ScGe on Ga2AsSb(110); ML-DFT (r2SCAN); interfacial energy γ 0.14 J m-2
ZnO (10-10)–Ru2Si interface; ML-DFT (r2SCAN); interfacial energy γ 1.43 J m-2
Ca2In on Si(001), with segregated Se; ML-DFT (r2SCAN); interfacial energy γ -0.60 J m-2
InAlP2 (110)–ScRu interface; ML-DFT (r2SCAN); interfacial energy γ -0.73 J m-2
GaSb (100)–ErAu2 interface; ML-DFT (r2SCAN); interfacial energy γ 0.45 J m-2
FeGe on β-Ga2O3(-201); ML-DFT (r2SCAN); interfacial energy γ 1.69 J m-2
InGaP2 (001)–Pd2Ge interface; ML-DFT (r2SCAN); interfacial energy γ 0.78 J m-2
CdZnTe2 (001)–ScAg interface; ML-DFT (r2SCAN); interfacial energy γ -0.53 J m-2
4H-SiC (000-1)–TiN interface; ML-DFT (r2SCAN); interfacial energy γ 1.19 J m-2
In2AsP (001)–VN interface; ML-DFT (r2SCAN); interfacial energy γ 0.82 J m-2
Ga2AsP (110)–TiCu2Al interface; ML-DFT (r2SCAN); interfacial energy γ 0.92 J m-2
AlN (000-1)–Nb5Si3 interface; ML-DFT (r2SCAN); interfacial energy γ 2.77 J m-2